Q: What does ML-HSE06 give for CsTlCr2Ge2Se2S6 (space group P-1, triclinic)?
A: The high-frequency dielectric constant is 5.66.

Q: What does ML-r²SCAN on a learned potential's paths give for Nd migration by the vacancy mechanism in NdTbO3 (space group Pnma) (charge: 3, path: the easiest)?
A: The migration barrier is 3.19 eV.